{"compound": "MgSnO3", "space_group": "R-3", "system": "In on Sn's site", "method": "ML-r2SCAN with HSE06 band edges", "remark": "further charges may be stable", "transition level above valence band (0/-1) [eV]": 1.42}
{"compound": "Al2O3", "space_group": "#167", "system": "titanium dopant on an aluminum site", "method": "ML-r2SCAN", "remark": "further charges may be stable", "transition level above valence band (0/-1) [eV]": 6.34}
{"compound": "SrCuScSe2S", "space_group": "#63", "system": "bismuth dopant on a selenium site", "method": "ML-HSE06", "remark": "further charges may be stable", "transition level above valence band (0/-1) [eV]": 0.70}
{"compound": "SrAs2O6", "space_group": "#162", "system": "vacant oxygen site", "method": "ML-DD-RSH-CAM", "remark": "further charges may be stable", "transition level above valence band (0/-1) [eV]": 6.35}
{"compound": "Zn4(P2S6)3", "space_group": "#12", "system": "arsenic dopant on a sulfur site", "method": "ML-HSE06", "remark": "further charges may be stable", "transition level above valence band (0/-1) [eV]": 1.42}
{"compound": "Al2SiO5", "space_group": "#58", "system": "phosphorus dopant on a silicon site", "method": "ML-HSE06", "remark": "further charges may be stable", "transition level above valence band (0/-1) [eV]": 5.60}
{"compound": "Sr2In2O5", "space_group": "#12", "system": "sodium dopant on a strontium site", "method": "ML-DD-RSH-CAM", "remark": "further charges may be stable", "transition level above valence band (0/-1) [eV]": 1.68}
{"compound": "grossular garnet Ca3Al2Si3O12", "system": "titanium dopant on an aluminum site", "method": "ML-r2SCAN with HSE06 band edges", "remark": "further charges may be stable", "transition level above valence band (0/-1) [eV]": 6.29}
{"compound": "Sc2O3", "space_group": "R-3c", "system": "Ni on Sc's site", "method": "ML-r2SCAN", "remark": "further charges may be stable", "transition level above valence band (0/-1) [eV]": 1.80}
{"compound": "Tm3B5O12", "space_group": "#53", "system": "chlorine dopant on an oxygen site", "method": "ML-HSE06", "remark": "further charges may be stable; 4f levels left out", "transition level above valence band (0/-1) [eV]": 6.57}
{"compound": "Sm3Au3Bi4", "space_group": "#220", "system": "cobalt dopant on a samarium site", "method": "ML-HSE06", "remark": "further charges may be stable; 4f levels left out", "transition level above valence band (0/-1) [eV]": 0.00}
{"compound": "Ga4GeSb2Te", "space_group": "#121", "system": "magnesium dopant on a gallium site", "method": "ML-r2SCAN+rVV10 with HSE06 band edges", "remark": "further charges may be stable", "transition level above valence band (0/-1) [eV]": 0.01}